| formula | symmetry | system | functional | remark | result |
|---|---|---|---|---|---|
| Sr4ZnGa | No. 123 | - | ML-r2SCAN+rVV10 | - | bulk elastic modulus 21 GPa |
| LaAlS3 | No. 11 | - | ML-r2SCANh | - | ε_∞ 5.6 |
| film of LaRh2 on AlN(000-1) | - | - | ML-r2SCAN with HSE06 band edges | this method failed a lab check | n-type Schottky barrier 2.6 eV |
| Bi2(SO4)3 | C2/c | (001) surface | ML-r2SCAN | - | ionization energy 7.8 eV |
| NaCl | No. 186 | - | ML-r2SCAN | without LO-TO splitting | ω_max(Γ) 221 cm^-1 |
| La4Y2BiSb2 | No. 1 | - | ML-r2SCAN | - | predicted E_gap 0.0 eV |
| Ti7GaSn12Ru4 | No. 107 | - | ML-r2SCAN | - | heat of formation -0.3 eV atom⁻¹ |
| glassy B55N45 (2.215 g/cc) | - | - | ML-r2SCAN+rVV10 | a learned potential made the glass | formation energy relative to the pure elements -0.8 eV atom⁻¹ |
| Bi2Ti2O7 | No. 4 | titanium interstitial (Ti_i), in the growth environment that most promotes this defect | ML-r2SCAN with HSE06 band edges | further charges may be stable | formation energy ΔE_f with the Fermi level at the center of the bandgap 1.2 eV |
| amorphous Sb26Ag35Se29Te10 | - | - | ML-r2SCAN with HSE06's shift | a learned potential made the glass; this method failed a lab check | predicted Tauc gap 0.7 eV |
| NaAgZrS3 | No. 11 | single Ag ↔ Zr site swap, charge: 0 | ML-r2SCAN+rVV10 | - | formation energy of a pair of neighbouring anti-site defects 1.8 eV |
| KIrSi2O6 | No. 12 | (001) facet | ML-r2SCAN | - | surface energy per unit area 0.5 J m-2 |
| TiW2Co | No. 225 | - | ML-r2SCAN | - | bare plasma frequency ω_pl 4.4 eV |
| film of AgZn on ZnSe(110) | - | - | ML-r2SCAN | - | γ_int 0.8 J m-2 |
| Y5NbSi4 | No. 83 | - | ML-r2SCAN | - | heat of formation -0.8 eV atom⁻¹ |
| Zr7Pt3 | No. 47 | - | ML-r2SCAN | - | bulk elastic modulus 133 GPa |
| Sc4Ga2O9 | No. 14 | - | ML-HSE06 | without LO-TO splitting | ω_max(Γ) 817 cm^-1 |
| CsGaTe4 | No. 19 | (101) facet | ML-r2SCAN | - | ionization energy 4.4 eV |
| La5Sn3Se | No. 193 | - | ML-r2SCAN | - | bulk elastic modulus 55 GPa |
| LaYZn6Ga4Rh4O24 | P2/m | neutral Zn vacancy, Zn-rich | ML-r2SCAN | - | E_f 4.5 eV |
| PrClF2 | P-3m1 | - | ML-r2SCAN and r2SCAN+rVV10 | - | ε_∞ 3.0 |
| crystalline MoW on amorphous ZrO2 | - | - | ML-r2SCAN | a learned potential made the glass | rigid work of separation 2.8 J m-2 |
| Sr5V2P4WO22 | No. 2 | - | ML-r2SCAN+U | - | CBM effective mass 24 m_0 |
| CdS | No. 186 | lithium-on-cadmium substitution (Li_Cd), in the growth environment that most promotes this defect | ML-r2SCAN+rVV10 with HSE06 band edges | further charges may be stable | formation energy ΔE_f with the Fermi level at the center of the bandgap 0.4 eV |
| SrMg3ZrN4 | No. 88 | strontium on the magnesium site (Sr_Mg), in the growth environment that most promotes this defect | ML-r2SCAN with HSE06 band edges | further charges may be stable | formation energy ΔE_f with the Fermi level at the center of the bandgap 1.2 eV |
| glassy As26Se44Te30 | - | - | ML-r2SCAN+rVV10 | a learned potential made the glass | formation energy relative to the pure elements 0.0 eV atom⁻¹ |
| In0.5625Ga0.4375As/In0.125Al0.875Sb on AlP0.3125Sb0.6875(001) | - | - | ML-HSE06 with spin–orbit coupling | this method failed a lab check | valence band offset E_v(first layer) − E_v(second layer) -0.4 eV |
| Fe3CoB3 | No. 63 | (112) facet | ML-r2SCAN+rVV10 | - | E_vac − E_F 5.0 eV |
| BaSrMn3Ni3O8 | No. 2 | - | ML-r2SCAN+U | - | CBM effective mass 2.0 m_0 |
| Li3Cu2Si4 | No. 164 | - | ML-r2SCAN | - | bulk elastic modulus 80 GPa |
| film of Pd3Sn on Si(100), with Ir segregation | - | - | ML-r2SCAN with HSE06 band edges | this method failed a lab check | n-type Schottky barrier 0.6 eV |
| Li2Zn10Ga3Cu15 | No. 3 | - | ML-r2SCAN | without LO-TO splitting | ω_max(Γ) 296 cm^-1 |